Surrogate-model predictions for possibly hypothetical materials (not calculations)

formula  method  interface energy [J/m²]
NiZn/GaN (0001) Schottky junction  ML-DFT-r2SCAN  1.5
NbAu2/AlP (110) Schottky junction  ML-DFT-r2SCAN  1.2
AuCu3/InAlAs2 (110) Schottky junction  ML-DFT-r2SCAN  0.8
Ti3Cu4/AlGaN2 (10-10) Schottky junction  ML-DFT-r2SCAN  -0.4
Li on 6H-SiC(0001)  ML-DFT-r2SCAN  1.2
NbPtSi on Si(110)  ML-DFT-r2SCAN  1.0
ScPt on InAs(001)  ML-DFT-r2SCAN  0.3
Sc5Si3 on 3C-SiC(110)  ML-DFT-r2SCAN  1.8
Nb3Te/Ga2AsP (001) Schottky junction  ML-DFT-r2SCAN  0.4
AuCu3/Ge (001) Schottky junction  ML-DFT-r2SCAN  0.9
V/InP (110) Schottky junction  ML-DFT-r2SCAN  -0.4
Er3Si5/In2AsP (001) Schottky junction  ML-DFT-r2SCAN  0.0
Ti2N on Cd2SeTe(110)  ML-DFT-r2SCAN  0.8
BaGe6/SiGe (001) Schottky junction  ML-DFT-r2SCAN  0.2
Ca/InP (001) Schottky junction  ML-DFT-r2SCAN  -3.2
TaV2/Ge (111) Schottky junction  ML-DFT-r2SCAN  0.2
WN on c-BN(001)  ML-DFT-r2SCAN  1.3
Zr2Rh/GaN (000-1) Schottky junction  ML-DFT-r2SCAN  -1.4
Yb3Si5/AlP (110) Schottky junction  ML-DFT-r2SCAN  0.3
Yb/diamond (110) Schottky junction  ML-DFT-r2SCAN  3.4
MnB/InAlAs2 (001) Schottky junction  ML-DFT-r2SCAN  2.6
TiGe2/AlSb (110) Schottky junction  ML-DFT-r2SCAN  1.1
Nb6C5/InP (110) Schottky junction  ML-DFT-r2SCAN  1.0
La2Sb on ZnO(000-1)  ML-DFT-r2SCAN  -4.7